Predictions of a model fitted to DFT for real and hypothetical materials

Tl2BiNpO6 [Fm-3m] by ML-r2SCAN -> hole mass 1.05 m_0
monoclinic lanthanum tantalate (001) with a cubic zinc sulfide (110) overlayer by ML-r²SCAN+rVV10 (remark: this method failed a lab check) -> work of separation (WoS) 0.92 J/m²
Li7Sr4InSi4O16 [P-4] by ML-r2SCAN -> formation energy -2.78 eV atom⁻¹
Cu3PSe3S [Cm], substitutional magnesium on the copper site (MgCu), at the chemical potential limit most favorable to the defect by ML-r²SCAN with HSE06 band edges (remark: further charges may be stable) -> defect formation energy at mid-gap 1.08 eV